A fitted model's guesses for known or invented materials (not simulated directly):

ML-DFT (r2SCAN) gives YP (space group P6_3/mmc, hexagonal) an average linear thermal expansion coefficient at room temperature of 8.6 ppm/°C. ML-r²SCAN, quasi-harmonic to first order gives ScGe2 (space group P6_222, hexagonal) a mean linear thermal expansion coefficient at room temperature from r2SCAN of 15.3 ppm/°C. ML-r²SCAN, quasi-harmonic to first order gives La5Ge3P (space group P6_3/mcm, hexagonal) a mean linear thermal expansion coefficient at room temperature from r2SCAN of 11.8 ppm/°C. ML-r²SCAN, quasi-harmonic to first order gives GaAlP2 (space group R3m, rhombohedral) a mean linear thermal expansion coefficient at room temperature from r2SCAN of 4.2 ppm/°C. ML-r²SCAN+rVV10, quasi-harmonic to first order predicts that Fe5Ga3 (space group Cmmm, orthorhombic) has a mean linear thermal expansion coefficient at room temperature from r2SCAN of 13.4 ppm/°C. ML-r²SCAN, quasi-harmonic to first order predicts that SiB2Ga16 (space group Cm, monoclinic) has a mean linear thermal expansion coefficient at room temperature from r2SCAN of 14.3 ppm/°C. ML-DFT (r2SCAN) gives Zr2Ga4C5 (space group R-3m) an average linear thermal expansion coefficient at room temperature of 7.1 ppm/°C. ML-r²SCAN+rVV10, quasi-harmonic to first order predicts that Ba4Bi2N (space group I4/mmm, tetragonal) has a mean linear thermal expansion coefficient at room temperature from r2SCAN of 15.9 ppm/°C.